Machine-learning estimates for materials that may not exist (not simulated directly)

Task: estimate the ML-r²SCAN result for rhombohedral Dy2 S3 [#167] (remark: 4f levels left out).
Answer: estimated E_gap 2.99 eV

Q: What does ML-r²SCAN give for monoclinic Nb1 Pd4 Pt2 Rh12 Zr3 [#12]?
A: The heat of formation is -0.53 eV per atom.

Task: estimate the ML-r²SCAN result for AlZr4N2Se [P-6m2].
Answer: shear elastic modulus 98 GPa

Task: estimate the ML-r²SCAN result for HgZnOSe [P-1] (remark: without LO-TO splitting).
Answer: highest-frequency Γ mode without LO–TO splitting 558 cm^-1

Q: What does ML-r²SCAN give for cubic H6 Mn1 Sr2 [#225]?
A: The isotope-pure κph at T = 300 K, averaged over directions (BTE, r2SCAN) is 10.4 W/mK.

Task: estimate the ML-r²SCAN result for orthorhombic Ba1 Cr1 Cu1 O5 Sr1 [#33].
Answer: bulk elastic modulus 103 GPa

Q: What does ML-r²SCAN+rVV10 give for 1L MoSSe (Se side down)/Rh(111)?
A: The unrelaxed W_sep is 1.40 J/m2.

Q: What does ML-r²SCAN give for non-crystalline Si–Sc–O–N (35.8 at.% Si, 1.5 at.% Sc, 40.1 at.% O and 22.6 at.% N) (remark: a learned potential made the glass)?
A: The estimated electronic band gap taking tail states into account is 3.27 eV.

Task: estimate the ML-r²SCAN+rVV10 result for monoclinic Mn3 S5 Zr1 [#13].
Answer: hole effective mass 1.13 mₑ

Task: estimate the ML-r²SCAN+rVV10 result for two-layer CoO2Cl (remark: this method failed a lab check).
Answer: work of separation 0.308 J/m2

Q: What does ML-r²SCAN+rVV10 with HSE06 band edges give for 1L WSi2N4/RuO2(110) (remark: this method failed a lab check)?
A: The electron injection barrier is 2.06 eV.

Task: estimate the ML-r²SCAN result for cubic Dy3 In4 S1 Te3 Tm1(110) [#218].
Answer: E_vac − EF 3.58 eV